## tetragonal La2Pt2Ag (space group P4/mbm, tetragonal)
ML-r²SCAN results
predicted band gap: 0.0 eV

## monoclinic PtAsSe4 (space group P21, monoclinic)
ML-r²SCAN results
predicted band gap: 0.0 eV

## triclinic Bi11O16(NbO4) (space group P1, triclinic)
ML-r²SCAN results
predicted band gap: 1.9 eV

## tetragonal Mn2ZrAg (space group I4/mmm, tetragonal)
ML-r²SCAN results
ω_p: 3.3 eV

## SrMg9U2Si10Ru12 (space group C2/m)
ML-PBEsol results
modulus of rigidity: 67 GPa

## orthorhombic SrBiO(BO3) (space group Pnma, orthorhombic), Sr diffusion via vacancies, ion charge: 2, path: the easiest
ML-HSE06 on a learned potential's paths results
barrier height for migration: 2.5 eV

## LaCo6Zn6 (space group Immm), (103) surface
an ML model of the study of adsorption in HSE06+D4 (starting from r2SCAN's structures) results
energy change on sulfur adsorption using the HSE06 hybrid functional with Grimme's D4 dispersion: -2.5 eV

## monolayer ZrS2/ZrSiTe
ML-r2SCAN+rVV10 results
unrelaxed work of adhesion: 0.3 J/m^2

## Cmcm La3TaO7(001) on Cmce Bi2TeO6(010)
ML-r2SCAN+rVV10 with HSE06 band edges results
valence-band offset (La3TaO7 minus Bi2TeO6): 0.3 eV

## orthorhombic Te (space group Cmce, orthorhombic), dilute Si impurity
ML-r2SCAN+rVV10 results
dissolution energy from the elemental solute: 0.4 eV

## rhombohedral Sr2MgC6O6N6 (space group R-3, rhombohedral)
ML-r²SCAN results
valence-band hole effective mass: 8 m₀

## monoclinic Lu2Pb2S7 (space group C2/m, monoclinic)
ML-r²SCAN results
lattice contribution to the thermal conductivity at 300 K (directional average, single isotope per element, r2SCAN + BTE): 1.7 W/(m K)

## AuGa (space group P63/mmc), (11-22) surface
ML-r²SCAN results
surface energy per unit area: 0.8 J/m^2

## a-Fe0.72Te0.15B0.13
ML-r²SCAN results
remark: a learned potential made the glass; the modulus is about 15% above a fully relaxed glass's
Young's modulus: 98 GPa

## junction between SrHfO3 and PbHf0.75Ti0.25O3 grown on Sr0.5Pb0.5Sn0.25Ti0.75O3(001)
an ML model of a dielectric-dependent hybrid with spin–orbit coupling results
remark: this method failed a lab check
conduction-band offset (PbHf0.75Ti0.25O3 minus SrHfO3): -1.9 eV

## a-As0.43Sb0.26Te0.18S0.08Se0.05
ML-HSE06 results
remark: a learned potential made the glass
predicted energy gap excluding band tails: 1.4 eV

## cubic Ir(110)/orthorhombic Ag2SiO3(001) contact
ML-r2SCAN+rVV10 with HSE06 band edges results
remark: this method failed a lab check
barrier height Φ_Bn: 0.6 eV

## triclinic Ho3TaO7 (space group P1, triclinic)
ML-HSE06 results
ε_∞: 4.0

## Ca2AlNbO6 (space group P21/c)
ML-r2SCAN+rVV10 results
valence-band hole effective mass: 4 m₀

## orthorhombic Cs2TlBr5(012) surface (space group Pnma, orthorhombic), from the bulk band edges
ML-r2SCAN+rVV10 results
ionization potential (IP): 6.6 eV

## monoclinic K2(O2)F2(110) surface (space group C2/m, monoclinic), from the bulk band edges
ML-r²SCAN results
ionization potential (IP): 4.9 eV

## monoclinic NaFeN (space group P21/c, monoclinic)
ML-r2SCAN, quasi-harmonic to first order results
r²SCAN orientation-averaged coefficient of linear thermal expansion at 300 K: 17 10⁻⁶/K

## amorphous zirconium strontium silicon oxynitride (Zr0.58Sr0.34Si0.08O0.745N0.61)
ML-r2SCAN+rVV10 results
remark: a learned potential made the glass
Young's modulus: 96 GPa

## orthorhombic V6SiC4(130) surface (space group Cmcm, orthorhombic)
ML-r²SCAN results
WF: 4.4 eV